Surrogate-model predictions

formula & functional & remark & result \\
\hline
quartz-type GeO2(0001) with a Ca(111) overlayer & surrogate r2SCAN+rVV10 & this method failed a lab check: a work of adhesion's change between two substrates & reversible work per unit area to separate the interface into two free surfaces 1.7 J m-2 \\
polar orthorhombic hafnia-type HfO2(100) with a Ru(0001) overlayer & surrogate r2SCAN+rVV10 & this method failed a lab check: a work of adhesion's change between two substrates & reversible work per unit area to separate the interface into two free surfaces 1.6 J m-2 \\
Mo2N(100) with an Au(111) overlayer & surrogate r2SCAN+rVV10 & this method has passed no lab check, and failed one on pairs that react & reversible work per unit area to separate the interface into two free surfaces 2.6 J m-2 \\
ZrGeTe4(010) on a Rb2PtS2(011) substrate & surrogate r2SCAN+rVV10 & - & work per unit area to separate the interface into two free surfaces 0.3 J m-2 \\
Cr2AlC(0001) on a TaSi2(0001) substrate & surrogate r2SCAN+rVV10 & - & work per unit area to separate the interface into two free surfaces 5.7 J m-2 \\
InGaO3(11-20) on a SrHfO3(010) substrate & surrogate r2SCAN+rVV10 & - & work per unit area to separate the interface into two free surfaces 2.1 J m-2 \\
Y2Si2O7(110) with a CuPd(110) overlayer & surrogate r2SCAN+rVV10 & this method failed a lab check: a work of adhesion's change between two substrates & reversible work per unit area to separate the interface into two free surfaces 1.1 J m-2 \\
Sm(0001) on an Y5Ge3(10-10) substrate & surrogate r2SCAN+rVV10 & - & work per unit area to separate the interface into two free surfaces 2.3 J m-2 \\
Fd-3m LuIr2(111) on Fm-3m Pd(100) & surrogate r2SCAN+rVV10 & - & work per unit area to separate the interface into two free surfaces 4.5 J m-2 \\
InSe(0001) [P63/mmc] on a BeO(10-10) substrate & surrogate r2SCAN+rVV10 & - & work per unit area to separate the interface into two free surfaces 0.3 J m-2 \\
CoS2(100) on a MnSb(10-10) substrate & surrogate r2SCAN+rVV10 & - & work per unit area to separate the interface into two free surfaces 1.4 J m-2 \\
Sr4As2O(101) on a GaF3(0001) substrate & surrogate r2SCAN+rVV10 & - & work per unit area to separate the interface into two free surfaces 2.3 J m-2 \\
LuMg(100) on a HfSi2(021) substrate & surrogate r2SCAN+rVV10 & - & work per unit area to separate the interface into two free surfaces 3.1 J m-2 \\
TiO(001) on an Au(111) substrate & surrogate r2SCAN+rVV10 & - & work per unit area to separate the interface into two free surfaces 2.3 J m-2 \\
P-62m NaO(10-10) on Fm-3m Mg2Ge(110) & surrogate r2SCAN+rVV10 & - & work per unit area to separate the interface into two free surfaces 1.4 J m-2 \\
Cu2CdGeTe4(001) on a PtO2(110) substrate & surrogate r2SCAN+rVV10 & - & work per unit area to separate the interface into two free surfaces 1.1 J m-2 \\